Rough figures, taken from calculations and perturbed at random.

The approximate r²SCAN+rVV10 with HSE06 band edges functional places the valence offset (film less substrate) for As2Te3(001) deposited on AlP(100) at 1.3 eV.
Checked the approximate r²SCAN segregation energy per defect for a Σ13(510) grain boundary in W with B in hole 1 and got about -4.81 eV.
If you need the shift of the electron barrier for Al for Ge in plane 5 (site 3, with 1 Ge and 3 Si as neighbours) at a contact of amorphous Ti0.50(Si,Ge)0.50 on Si0.5Ge0.5, sample 13, approximate r²SCAN (VASP, relaxed, k points: 4) gives about 0.70 eV.
Evaluating the electron barrier for amorphous Ta0.7Si0.3O1.43N0.61 on InAlAs2 (remark: a learned potential made the glass; this method failed its lab check) with approximate r²SCAN with hybrid band edges gives 1.1 eV.
For the electron barrier for a Ti/In2AsP(001) Schottky junction (remark: this method failed a lab check: a barrier's change between two contacts on one III–V crystal; this method failed a lab check: a barrier's change between two nitrides or other such compounds on Si or Ge), the approximate r²SCAN with HSE06 band edges value is -0.35 eV.
Q: What is the approximate r²SCAN segregation energy per defect for the Ru(10-14) GB with C_i at site 1? A: about -1.46 eV.
With the approximate r²SCAN functional, the solute-vacancy binding energy (positive if they attract) for diffusion of tungsten-site zinc via tungsten vacancies in bcc W (Im-3m) works out to about 0.3 eV.
The approximate r²SCAN value of the transition level above valence band (+1/-1) for Ge on Zr's site next to Ta on Zr's site in monoclinic ZrO2 (P21/c) is 2.75 eV.
Here the binding energy (positive if they attract) (between neutral defects) for the Sb_Ge–O_i complex in diamond-cubic Ge (Fd-3m) is given by approximate HSE as -0.33 eV.
Approximate r²SCAN+rVV10 with HSE06 band edges puts the electron barrier for P63/mmc CrSb(10-10) on P-3m1 CaMg2N2(10-11) (remark: this method failed a lab check: a barrier's change between two metals on one substrate) at about 1.23 eV.
